Estimated by a model fitted to DFT

Ce(001) in contact with Ti-terminated CaTiO3(010) by ML-predicted r2SCAN+rVV10 (remark: this method failed a lab check: a work of adhesion's change between two substrates) → interfacial work of separation 2.29 J/m^2
P42/nmc Nb4O5(100) on Im-3m Ta(100) by ML-predicted r2SCAN+rVV10 → interfacial work of separation 4.26 J/m^2
Ca3VN3(010) [Cmcm] with a Si(111) [Fd-3m] overlayer by ML-predicted r2SCAN+rVV10 → interfacial work of separation 1.83 J/m^2
P63/mmc Mg(10-11) on C2/m AlNbO4(20-1) by ML-predicted r2SCAN+rVV10 (remark: this method failed a lab check: work of separation) → interfacial work of separation 0.6 J/m^2